## CsK2PbCl5 in P6_3/mmc, calculated at 300 K
ML-r2SCAN+rVV10 results
kL (no isotope scattering): 0.55 W/m-K

## TaNb2InN6 in Ibca, calculated at 300 K
ML-r²SCAN results
kL (no isotope scattering): 4.1 W/m-K

## Be5GeTe3Se4 in P2_1/m
ML-r2SCAN+rVV10 results
isotope-pure κph at T = 300 K, averaged over directions (BTE, r2SCAN): 13.2 W/m-K

## CsNdSe2 in R-3m, calculated at 300 K
ML-r2SCAN+rVV10 results
kL (no isotope scattering): 2.78 W/m-K

## C20H16N14Ni in R-3, at 300 K
ML-r²SCAN results
kL (no isotope scattering): 1.28 W/m-K

## Gd2Mo2O7 in I4_1/a, calculated at 300 K
ML-r2SCAN+U results
kL (no isotope scattering): 2.70 W/m-K

## MgGa2SiP4 in I-42m, temperature: 300
ML-r²SCAN results
isotope-pure κph at T = 300 K, averaged over directions (BTE, r2SCAN): 33 W/m-K

## FrCeZnSe3 in Cmcm, temperature: 300
ML-r2SCAN+rVV10 results
isotope-pure κph at T = 300 K, averaged over directions (BTE, r2SCAN): 1.29 W/m-K

## Ba3Co3(TeO6)(PO4)2 in P321, at 300 K
ML-r2SCAN+U results
kL (no isotope scattering): 1.43 W/m-K

## KAg3Ru2O6 in C2/m, at 300 K
ML-r²SCAN results
kL (no isotope scattering): 7.8 W/m-K

## Ca4Se3S in P2/c, calculated at 300 K
ML-r2SCAN+rVV10 results
kL (no isotope scattering): 10.0 W/m-K

## K3ScNp2O9 in P-3m1, temperature: 300
ML-r²SCAN results
isotope-pure κph at T = 300 K, averaged over directions (BTE, r2SCAN): 5.4 W/m-K

## Na3ScSiGeO7 in Cc, calculated at 300 K
ML-r²SCAN results
kL (no isotope scattering): 2.27 W/m-K

## Na3Al2BS6 in Cmcm
ML-r2SCAN+rVV10 results
isotope-pure κph at T = 300 K, averaged over directions (BTE, r2SCAN): 0.86 W/m-K

## lead(II) metasilicate in R-3
ML-r2SCAN+rVV10 results
isotope-pure κph at T = 300 K, averaged over directions (BTE, r2SCAN): 15.7 W/m-K

## boron monophosphide in P6_3mc
ML-r²SCAN results
isotope-pure κph at T = 300 K, averaged over directions (BTE, r2SCAN): 323 W/m-K

## Sr8Y4Ga4Te5Se15 in Cmc2_1
ML-r²SCAN results
isotope-pure κph at T = 300 K, averaged over directions (BTE, r2SCAN): 1.07 W/m-K

## Si3As4 in I-42m, calculated at 300 K
ML-r²SCAN results
kL (no isotope scattering): 21.0 W/m-K

## HgSrBeAsP in Pmm2, calculated at 300 K
ML-r2SCAN+rVV10 results
kL (no isotope scattering): 1.99 W/m-K

## Fe2Si4O11 in P1
ML-r2SCAN+rVV10 results
isotope-pure κph at T = 300 K, averaged over directions (BTE, r2SCAN): 4.7 W/m-K

## AgZnAlS3 in Cm
ML-r2SCAN+rVV10 results
isotope-pure κph at T = 300 K, averaged over directions (BTE, r2SCAN): 3.02 W/m-K

## NaSnGeCl5 in C2/c
ML-r2SCAN+rVV10 results
isotope-pure κph at T = 300 K, averaged over directions (BTE, r2SCAN): 0.52 W/m-K

## PoSb3O8 in Pc, at 300 K
ML-r²SCAN results
kL (no isotope scattering): 2.03 W/m-K

## Ba3AsBO3 in P6_3/mmc, calculated at 300 K
ML-r2SCAN+rVV10 results
kL (no isotope scattering): 1.95 W/m-K

## B3P in Pa-3
ML-r²SCAN results
isotope-pure κph at T = 300 K, averaged over directions (BTE, r2SCAN): 158 W/m-K

## Sc4Zn12P3N17 in P6_3mc
ML-r²SCAN results
isotope-pure κph at T = 300 K, averaged over directions (BTE, r2SCAN): 7.3 W/m-K

## Sr5Be2As6 in P1, calculated at 300 K
ML-r2SCAN+rVV10 results
kL (no isotope scattering): 2.59 W/m-K

## Sr2Ga2Se5 in Pbca
ML-r²SCAN results
isotope-pure κph at T = 300 K, averaged over directions (BTE, r2SCAN): 0.98 W/m-K

## RaBr2 in Pnma, at 300 K
ML-r2SCAN+rVV10 results
kL (no isotope scattering): 0.65 W/m-K

## Ca3SnSeS3 in P3_1, calculated at 300 K
ML-r2SCAN+rVV10 results
kL (no isotope scattering): 2.32 W/m-K

## SrLa4ON4 in I4/mmm, calculated at 300 K
ML-r²SCAN results
kL (no isotope scattering): 3.4 W/m-K

## Mg4Cu8Bi2S2O19 in P-1, temperature: 300
ML-r²SCAN results
isotope-pure κph at T = 300 K, averaged over directions (BTE, r2SCAN): 1.82 W/m-K